Output of a DFT surrogate:

We ran ML-DFT (r2SCAN) on PtPb4 on ZnTe(110) and found that its interface energy is 0.47 J/m².

When ErPt2 on GaN(0001) is calculated with ML-DFT (r2SCAN), the interface energy is 1.06 J/m².